At the ML-r²SCAN level, amorphous Ge92Ag8 oxynitride with 21% N (remark: a learned potential made the glass) shows an E$_{form}$ of -1.67 eV atom⁻¹.
According to ML-r²SCAN, amorphous Si–Al–Ta–O–N (21.2 at.% Si, 17.2 at.% Al, 1.6 at.% Ta, 36 at.% O and 24 at.% N) (remark: a learned potential made the glass) has an E$_{form}$ of -2.17 eV atom⁻¹.
At the ML-r²SCAN level, amorphous Te–O–N (37.5 at.% Te, 37.5 at.% O and 25 at.% N) (remark: a learned potential made the glass) shows an E$_{form}$ of -0.94 eV atom⁻¹.
At the ML-r2SCAN+D3 level, amorphous SiAsTeSe (atomic ratio Si:As:Te:Se = 3:19:12:66) (remark: a learned potential made the glass) shows an E$_{form}$ of 0.00 eV atom⁻¹.
At the ML-r²SCAN level, amorphous Si86Ta12Y2 oxide (remark: a learned potential made the glass) shows an E$_{form}$ of -2.94 eV atom⁻¹.
According to ML-r2SCAN+D3, amorphous GaSiTeS (atomic ratio Ga:Si:Te:S = 14:7:62:17) (remark: a learned potential made the glass) has an E$_{form}$ of -0.18 eV atom⁻¹.
According to ML-r²SCAN, amorphous La$_{15}$Si$_{12.7}$Al$_{9.7}$O$_{62.5}$ (remark: a learned potential made the glass) has an E$_{form}$ of -3.34 eV atom⁻¹.
According to ML-r²SCAN, amorphous As45Sr31Y24 oxide (remark: a learned potential made the glass) has an E$_{form}$ of -2.79 eV atom⁻¹.